Estimated by a model fitted to DFT

{"formula": "Cu2O", "sg": "Pn-3m", "case": "C on O's site next to K on Cu's site", "xc": "surrogate HSE06", "complex binding energy for total charge +1 [eV]": 0.57}